According to ML-r2SCAN, MgScHfN3 in C2/m has a G-modulus of 160 GPa.
At the ML-r2SCAN level, SnBeF4 in Pnma (remark: without LO-TO splitting) shows an ω_max(Γ) of 889 cm-1.
According to ML-HSE06, amorphous Sb22As7S71 (remark: a learned potential made the glass) has an estimated band gap (tail states excluded) of 2.1 eV.
According to ML-r2SCAN with hybrid band edges, a Ga0.8In0.2O1.29As0.14 gate dielectric on 4H-SiC (remark: a learned potential made the glass; this method failed a lab check) has a band offset CBM(Ga0.8In0.2O1.29As0.14) − CBM(4H-SiC) of -1.6 eV.
According to ML-r2SCAN, Cu15Co45Zr8Y8 in Cmc2_1 has a bulk modulus K of 145 GPa.
According to ML-r2SCAN, Ba3Ag2Al4 in C2/m has a formation enthalpy of -0.2 eV per atom.
At the ML-r2SCAN+rVV10 with HSE06 band edges level, P21/c LaTaO4(100) on F-43m SiGe(110) shows a band offset VBM(LaTaO4) − VBM(SiGe) of -4.3 eV.
At the ML-r2SCAN+rVV10 with HSE06 band edges level, rhombohedral ZnPdF6(01-12) with a cubic ZrRh3(111) overlayer (remark: this method failed a lab check) shows an electron barrier height of 0.6 eV.